Ca2CrSbO6 [P21/c] by ML-r²SCAN -> vibrational free energy (298 K) 44 meV/atom
LiSrNiF₆ [P3̄1c, #163] by ML-r2SCAN+U+rVV10 -> vibrational free energy (298 K) 14 meV/atom